| Formula | Space group | Theory | Bulk modulus B [GPa] |
|---|---|---|---|
| hexagonal Zn$_3$SeGe$_3$ | P6$_3$/m | ML-r2SCAN+rVV10 | 59 |
| Pb2PtO6 | P2/c | ML-DFT-r2SCAN | 137 |
| monoclinic TaGaMg$_2$N$_4$ | Pc | ML-DFT-r2SCAN | 150 |
| triclinic MoSrF$_6$ | P$\bar{1}$ | ML-r2SCAN+U | 38.2 |
| hexagonal Pt$_6$Ni$_9$Mg$_5$Hf$_{10}$ | P6/mmm | ML-r2SCAN+rVV10 | 153 |
| La6AgAl | I4/mmm | ML-DFT-r2SCAN | 33.3 |
| orthorhombic Pd$_{25}$Bi$_5$Co$_2$Ti$_3$ | Cmcm | ML-DFT-r2SCAN | 150 |
| CrPt2Co | Fm-3m | ML-DFT-r2SCAN | 205 |
| RbCrO2 | R-3m | ML-DFT-r2SCAN | 124 |
| tetragonal CuHf$_2$Fr$_4$Br$_{13}$ | P4/mmm | ML-DFT-r2SCAN | 14.8 |
| monoclinic W$_2$BaCs$_2$O$_8$ | C2/c | ML-DFT-r2SCAN | 30.4 |
| rhombohedral Y$_9$Zn$_8$Ge$_2$SbRh$_4$ | R$\bar{3}$m | ML-DFT-r2SCAN | 88 |